* Mg$_{2}$YSi$_{2}$ [P$\bar{3}$m1]: ML-DFT (r2SCAN) Debye temperature from the mean lattice vibrational frequency 417 K
* RuNiMg$_{6}$La$_{26}$ [I4/m]: ML-DFT (r2SCAN) R(633 nm) 68.0 %
* BaSc2Ge3O10 [P21/m]: ML-DFT (r2SCAN) IR intensity summed over all modes 12362 km/mol
* SnPtNi$_{2}$Sc$_{4}$ [R$\bar{3}$m]: ML-DFT (r2SCAN) lightness (L*) 69.3
* Cu$_{2}$MgP$_{2}$ [P$\bar{3}$m1]: ML-DFT (r2SCAN) lattice vibrational free energy at 298 K -9 meV per atom
* In3GaW2N8 [Fmm2]: ML-DFT (r2SCAN) elastic constant C$_{13}$ 102 GPa
* ZnGaCuIr [P-3m1]: ML-DFT (r2SCAN) ε$_{1}$ at 633 nm -4.1
* MgAs$_{2}$O$_{4}$ [P4$_{2}$/mbc]: ML-r²SCAN+U shifted to the HSE06 gap n$_{c}$(589 nm) 2.00